Calculated results with some random noise added

Ga on Hf's site next to Ti on Hf's site in HfZrO4 in Pc (an ordered alloy) was studied in approximate HSE06 (remark: the host may rearrange around Ga_Hf–Ti_Hf(+2); the host may rearrange around Ga_Hf(+1)), where its association energy for Ga_Hf(+1) + Ti_Hf(+1) → Ga_Hf–Ti_Hf(+2) equals 0.12 eV.
As on Ga's site next to interstitial H in zinc-blende GaAs in F-43m was studied in approximate HSE06, where its complex binding energy, As_Ga(0) + H_i(-1) → As_Ga–H_i(-1) equals 1.14 eV.
The first-neighbour pair formed by La substituting for Hf and the H interstitial in polar orthorhombic HfO2 in Pca21 was studied in approximate HSE06 (remark: the host may rearrange around La_Hf–H_i(+2); the host may rearrange around La_Hf(+1)), where its binding energy (positive if they attract) (La_Hf(+1) + H_i(+1) → La_Hf–H_i(+2)) equals 0.06 eV.
Within approximate HSE06, the nearest-neighbour pair of a vacant O site and one Ti atom in place of a host Hf atom in hafnon (HfSiO4) is found to have a transition level above valence band (+2/+1) of 3.18 eV.
Interstitial F next to interstitial H in fluorite CaF2 was studied in approximate HSE06, where its complex binding energy with E_F at mid-gap equals 1.66 eV.
The +2 state of Ti atom at an interstitial site in Sc2O3 in Ia-3 (bixbyite, unpaired electrons: 2) was studied in approximate HSE06, where its migration energy (in all three dimensions) equals 1.97 eV.
Within approximate HSE06, an extra O atom between lattice sites and Ge occupying one Si site side by side in β-Si3N4 (remark: the host may rearrange around Ge_Si–O_i(-2)) is found to have a transition level above valence band (0/-2) of 2.11 eV.
Within approximate HSE06, F at a site normally held by O next to an empty Zn lattice site in wurtzite ZnO in P63mc is found to have a +1/0 ionization level above the VBM of 0.43 eV.
C on O's site next to interstitial Li in β-Ga2O3 was studied in approximate HSE06 (remark: the host may rearrange around C_O–Li_i(+3); the host may rearrange around C_O(+2)), where its binding energy (positive if they attract) (C_O(+2) + Li_i(+1) → C_O–Li_i(+3)) equals -0.86 eV.
A nearest-neighbor pair of Zn substituting for Al and substitutional C on the O sublattice in α-Al2O3 was studied in approximate HSE06, where its binding energy, neutral complex from neutral partners equals 2.88 eV.
Within approximate HSE06, a V_In vacancy paired with a hydrogen atom at an interstitial site in bixbyite In2O3 in Ia-3 is found to have a binding energy of the complex formed via v_In(-3) + H_i(+1) → v_In–H_i(-2) of 2.57 eV.
Within approximate HSE06, the 0 state of Ar in interstitial configuration in 3C-SiC is found to have a rate-limiting migration barrier (in all three dimensions) of 1.91 eV.
Within approximate r2SCAN, Si migration by the vacancy mechanism in Ge in Fd-3m (diamond-cubic, on Ge's site, paired with a vacancy of Ge, charge -2, unpaired electrons: 2) (remark: The lowest form has the vacancy as far from the guest as the definition allows, so they may repel, and be kept together only by the definition; At the lowest form or the saddle a carrier is only weakly bound, and spreads over much of the supercell; If the spin changes on the way, to 0 unpaired electrons, the barrier in r2SCAN could be as low as 0.39 eV; If the spin changes on the way, to 0 unpaired electrons, the barrier in HSE06 could be as low as 0.41 eV) is found to have a migration barrier (in all three dimensions) of 0.9 eV.
Within approximate HSE06, Mn occupying one Ga site with Zn at a site normally held by Ga as its nearest neighbour in wurtzite GaN is found to have a binding energy (positive if they attract) (Mn_Ga(0) + Zn_Ga(-1) → Mn_Ga–Zn_Ga(-1)) of 0 eV.
Within approximate HSE06, the Fe interstitial in the 0 charge state in Y2O3 (bixbyite, unpaired electrons: 2) is found to have a migration energy (in all three dimensions) of 0.47 eV.
Within approximate HSE06, La substituting for Zr paired with a N_O substitution in zircon (ZrSiO4) is found to have a transition level above valence band (-1/-2) of 2.94 eV.